We used a machine-learned model to estimate what the named method would give for every value below; these are not calculations or measurements. Some random noise has been added.

This section concerns the yttrium(0001)/rock salt-structured magnesium oxide (001) junction incorporating nitrogen at 1.56 monolayer coverage (remark: this method failed a lab check: a work of adhesion's change between two substrates), whose relaxed work of separation in surrogate r2SCAN+rVV10 is about 0.58 J/m^2.
This section concerns the interface between gold(001) and CrB-structured vanadium monoboride (111) containing hydrogen at a dose of 1.3e15 cm^-2 (remark: not checked against measurements), whose relaxed separation work (lower of the values for leaving the impurity on the film or on the substrate) in surrogate DFT-r2SCAN is about 0.9 J/m^2.
In the surrogate DFT-r2SCAN description of the zinc(0001)-on-CrB-structured niobium monoboride (111) interface carrying zirconium at an areal density of 6.1 nm^-2 (remark: not checked against measurements), the interfacial work of separation (both surfaces relaxed, impurity retained by the one that binds it more strongly) is 2.87 J/m^2.
Note that the surrogate r2SCAN+rVV10 work of adhesion (energy per area to part the interface into relaxed surfaces, leaving the impurity where the energy is lower) for the rhodium(111)/monoclinic tungsten trioxide-structured tungsten trioxide (010) interface with fluorine at an areal density of 3.6 nm^-2 (remark: this method failed a lab check: a work of adhesion's change between two substrates) is 1.0 J/m^2.
Evaluating the relaxed separation work (lower of the values for leaving the impurity on the film or on the substrate) for titanium(0001) bonded to BaO-ended cubic perovskite-structured barium zirconate (001) with 8.5e14 chlorine atoms per square centimetre in between (remark: not checked against measurements) with surrogate DFT-r2SCAN gives 0.5 J/m^2.
Density functional theory with surrogate DFT-r2SCAN puts the work of separation after relaxation for the rhodium(111)-on-zirconia(-111) (baddeleyite type) interface carrying 8.3e14 atoms/cm² of fluorine (remark: not checked against measurements) at 1.3 J/m^2.
Turning to the iridium(111)/rock salt-structured vanadium nitride (001) interface with a sheet density of 1.2e15 fluorine atoms per cm² (remark: this method has passed no lab check, and failed one on pairs that react), the surrogate r2SCAN+rVV10 relaxed adhesion energy (work per area to split the interface, minimized over which surface keeps the impurity) amounts to 0.7 J/m^2.
Estimated relaxed separation work (lower of the values for leaving the impurity on the film or on the substrate) for a layer of nickel(001) on a substrate of Mg-ended cubic perovskite-structured potassium magnesium fluoride (001) with 8.9e14 atoms/cm² of chlorine sandwiched between them (remark: this method failed a lab check: a work of adhesion's change between two substrates) (surrogate r2SCAN+rVV10): about 0.4 J/m^2.
For the interface between bismuth(0001) and molybdenum disilicide-structured molybdenum disilicide (101) containing carbon at 3.7 atoms per nm² (remark: not checked against measurements), surrogate DFT-r2SCAN gives the work of separation (relaxed, with the impurity staying on whichever surface gives the lower energy) as 0.69 J/m^2.
The table lists the surrogate r2SCAN+rVV10 relaxed work of adhesion for iridium(111) on zirconia(001) (baddeleyite type) with 11.2 hydrogen atoms per square nanometre between them (remark: this method failed a lab check: a work of adhesion's change between two substrates) as 0.5 J/m^2.
The surrogate r2SCAN+rVV10 interfacial work of separation for an overlayer of CuAu(101) on Hf-ended aluminium diboride-structured hafnium diboride (0001) with 1/3 ML of aluminum at the buried interface (remark: this method has passed no lab check, and failed one on pairs that react) is about 3.6 J/m^2.
The surrogate DFT-r2SCAN data give the relaxed separation work (lower of the values for leaving the impurity on the film or on the substrate) for thallium(0001) on aluminium diboride-structured magnesium diboride (10-11) with a sheet density of 1.2e15 phosphorus atoms per cm² where the two meet (remark: not checked against measurements) as 0.47 J/m^2.
The surrogate r2SCAN+rVV10 functional places the relaxed separation work for indium(101) on Mn5Si3-structured pentatitanium trisilicide (10-10) with carbon at 4.4 atoms per nm² trapped beneath the film (remark: this method has passed no lab check, and failed one on pairs that react) at 1.3 J/m^2.
Entry for platinum(111) in contact with rutile-structured ruthenium dioxide (100) across an interface containing chromium at an areal density of 10.1 nm^-2 (remark: not checked against measurements): surrogate DFT-r2SCAN work of adhesion (energy per area to part the interface into relaxed surfaces, leaving the impurity where the energy is lower) = 2.3 J/m^2.
Surrogate r2SCAN+rVV10 predicts the work of separation for the zinc(0001)/β-NaFeO2-structured lithium gallate (100) interface with an amount of boron equivalent to 3/4 ML (remark: this method failed a lab check: a work of adhesion's change between two substrates) to be 1.3 J/m^2.
